Surrogate-model predictions for real and hypothetical materials:

* Ta2O5-SiO2-GeO2 glass (molar ratio 38.9:45.8:15.3): ML-r²SCAN (remark: a learned potential made the glass) static dielectric constant 10.3
* amorphous Ge43Nb21S20Se16: ML-r²SCAN (remark: a learned potential made the glass) static dielectric constant 20.2
* Si0.58Al0.42O1.19N0.4 glass: ML-r²SCAN (remark: a learned potential made the glass) static dielectric constant 6.80
* ZnO-SiO2-HfO2 glass (molar ratio 45:43:12): ML-r²SCAN (remark: a learned potential made the glass) static dielectric constant 8.9
* Te45Si26S19Ge10 glass: ML-r²SCAN (remark: a learned potential made the glass) static dielectric constant 10.0
* Ga2O3-In2O3-ZrO2 glass (molar ratio 48.2:33.6:18.2): ML-r²SCAN (remark: a learned potential made the glass) static dielectric constant 14.4
* amorphous Hf65Al21Ti8Si6 oxide: ML-r²SCAN (remark: a learned potential made the glass) static dielectric constant 16.3
* Al0.48P0.43W0.09O1.26N0.54 glass: ML-r²SCAN (remark: a learned potential made the glass) static dielectric constant 7.6
* Al2O3-La2O3-Y2O3-HfO2 glass (molar ratio 44.1:19.8:16.2:19.8): ML-r²SCAN (remark: a learned potential made the glass) static dielectric constant 15.3
* ZrO2-HfO2-La2O3 glass (molar ratio 53.7:32:14.3): ML-r²SCAN (remark: a learned potential made the glass) static dielectric constant 23.0
* Zr0.77Hf0.23O1.38N0.41 glass: ML-r²SCAN (remark: a learned potential made the glass) static dielectric constant 26.1
* amorphous As52Ge22Se26: ML-r²SCAN (remark: a learned potential made the glass) static dielectric constant 14.6